Compound	Theory	Electron barrier [eV]
Sn(100) on orthorhombic perovskite-structured LaInO3(001)	ML-r2SCAN+rVV10 with HSE06 band edges	1.35
Na(110) on ScN(001) (rock salt structure)	ML-r2SCAN+rVV10 with HSE06 band edges	-0.45
Al3Sc(111) on TiO2(101) (rutile type)	ML-r2SCAN+rVV10 with HSE06 band edges	0.33
Al3Sc(111) on scheelite-structured BaWO4(101)	ML-r2SCAN+rVV10 with HSE06 band edges	1.73
Mg(0001) on Mg-ended KMgF3(001) (cubic perovskite structure)	ML-r2SCAN+rVV10 with HSE06 band edges	3.25
Ni(001) on NaF(110) (rock salt structure)	ML-r2SCAN+rVV10 with HSE06 band edges	3.16
Ga(010) on rock salt-structured SrO(110)	ML-r2SCAN+rVV10 with HSE06 band edges	1.26
Nb(110) on BaO-ended BaTiO3(001) (cubic perovskite structure)	ML-r2SCAN+rVV10 with HSE06 band edges	-0.06
Cu3Au(111) on rock salt-structured NaCl(001)	ML-r2SCAN+rVV10 with HSE06 band edges	3.18
Tl(0001) on Hf-ended SrHfO3(101) (orthorhombic perovskite structure)	ML-r2SCAN+rVV10 with HSE06 band edges	2.36
In(101) on scheelite-structured BaWO4(101)	ML-r2SCAN+rVV10 with HSE06 band edges	2.24
Au(111) on ilmenite-structured MgTiO3(0001)	ML-r2SCAN+rVV10 with HSE06 band edges	3.33